Estimates from a network trained on simulations for real and hypothetical materials (not first-principles results)

At the ML-r2SCAN level, the point defect v$_{\mathrm{Ho}}^{0}$ in Ho$_3$Au$_2$As$_9$ (Immm) (at the Ho-rich extreme) shows an energy of formation of 4.71 eV. At the ML-r2SCAN+rVV10 level, amorphous C13Se87 (remark: a learned potential made the glass) shows a mass density (ρ) of 4.00 g/cm3. At the ML-r2SCAN level, Y$_6$H$_{12}$PN$_3$ (R3m) shows a K$_0$ of 82 GPa. At the ML-r2SCAN+rVV10 level, amorphous Si$_{23.4}$Zr$_{15}$O$_{31.4}$N$_{30.2}$ (remark: a learned potential made the glass) shows a formation energy E$_f$ of -2.22 eV atom⁻¹.